Learned estimates of DFT results for materials that may not exist (not first-principles results)

We ran ML-r2SCAN+rVV10 on C10H8V2O3S [P-1] and found that its mean electron effective mass is 12.3 electron masses.
When Co2Fe3As6TeO24 [P1] is calculated with ML-r2SCAN+U, the mean electron effective mass is 4.7 electron masses.
We ran ML-r2SCAN on CaMgO8Rh4 [R3m, no. 160] and found that its mean electron effective mass is 1.04 electron masses.
When ordered Na2USi0.5Ge0.5O6 [P2_1/c, no. 14] is calculated with ML-r2SCAN, the mean electron effective mass is 35 electron masses.
We ran ML-r2SCAN+rVV10 on ordered Na0.5Li0.5PbCl3 [R3, no. 146] and found that its mean electron effective mass is 1.35 electron masses.
When DyO6Pr3 [R-3, no. 148] is calculated with ML-r2SCAN+rVV10, the mean electron effective mass is 0.53 electron masses.
When CaNb2O6 [R3, no. 146] is calculated with ML-r2SCAN, the mean electron effective mass is 3.0 electron masses.
We ran ML-r2SCAN+rVV10 on Cl2H8O3S9 [P2_1, no. 4] and found that its mean electron effective mass is 5.1 electron masses.
When Ge19H17N [P2_1, no. 4] is calculated with ML-r2SCAN+rVV10, the mean electron effective mass is 0.58 electron masses.
When AgLi2PaS4 [P2/m, no. 10] is calculated with ML-r2SCAN+rVV10, the mean electron effective mass is 6.2 electron masses.
We ran ML-r2SCAN+rVV10 on At2Rb [I4/mmm, no. 139] and found that its mean electron effective mass is 0.44 electron masses.
When Pt2RbS3 [R-3m, no. 166] is calculated with ML-r2SCAN, the mean electron effective mass is 0.51 electron masses.